Surrogate-model predictions

{"compound": "α-quartz SiO2", "system": "interstitial N beside a S atom occupying an O site", "method": "surrogate HSE06", "remark": "shallow levels aren't counted", "ε(+2/+1) referenced to the valence band edge [eV]": 1.11}
{"compound": "sinoite (Si2N2O)", "system": "substitutional Ga on the Si sublattice paired with a F interstitial", "method": "ML-HSE06", "complex binding energy, Ga_Si(-1) + F_i(-3) → Ga_Si–F_i(-4) [eV]": -1.14}
{"compound": "rutile TiO2", "system": "nearest-neighbour configuration of one Mn atom in an interstitial position and Ca substituting for Ti", "method": "ML-HSE06", "binding energy (positive if they attract) (Ca_Ti(-2) + Mn_i(0) → Ca_Ti–Mn_i(-2)) [eV]": 0.22}
{"compound": "HfZrO4", "space_group": "Pc", "system": "complex of a gallium atom occupying a hafnium site and interstitial sodium, an ordered alloy", "method": "ML-predicted HSE06", "charge-conserving binding energy for Ga_Hf(-1) + Na_i(+1) → Ga_Hf–Na_i(0) [eV]": 0.72}